Machine-learning estimates, not calculations

{"compound": "HfZrO4", "space_group": "Pc", "system": "B at a site normally held by Hf adjacent to a single Be atom replacing Zr, an ordered alloy", "method": "surrogate HSE06", "binding energy (positive if they attract) (B_Hf(+1) + Be_Zr(+1) → B_Hf–Be_Zr(+2)) [eV]": 1.54}
{"compound": "zinc-blende InP", "system": "nearest-neighbor pair of a hydrogen interstitial and substitutional tantalum on the indium sublattice", "method": "ML-HSE06", "complex binding energy, Ta_In(0) + H_i(+1) → Ta_In–H_i(+1) [eV]": 0.85}
{"compound": "silicon", "system": "complex of a Cu interstitial and interstitial N", "method": "ML-HSE06", "binding energy with pair and constituents neutral [eV]": 1.65}
{"compound": "alpha-SnO", "space_group": "P4/nmm", "system": "Si substituting for Sn with substitutional In on the Sn site as its nearest neighbour", "method": "ML-predicted HSE06", "reaction energy gain for In_Sn(-1) + Si_Sn(0) → In_Sn–Si_Sn(-1) [eV]": 0.07}
{"compound": "fluorite CeO2", "system": "nearest-neighbor pair of substitutional Sn on the Ce sublattice and a Se_O substitution", "method": "ML-estimated HSE06", "binding energy (positive if they attract) (between neutral defects) [eV]": 0.86}
{"compound": "beta-Si3N4", "space_group": "P63/m", "system": "substitutional Mg on the Si site with substitutional Ga on the Si site as its nearest neighbour", "method": "surrogate HSE06", "binding energy (positive if they attract) (between neutral defects) [eV]": 0.53}
{"compound": "monoclinic HfO2", "system": "N_O-P_Hf pair", "method": "surrogate HSE06", "binding energy (positive if they attract) (N_O(-1) + P_Hf(+1) → N_O–P_Hf(0)) [eV]": 1.13}
{"compound": "wurtzite GaN", "space_group": "P63mc", "system": "Cl at a site normally held by N in the first coordination shell of Li at a site normally held by Ga", "method": "ML-predicted HSE06", "neutral-state association energy [eV]": 7.26}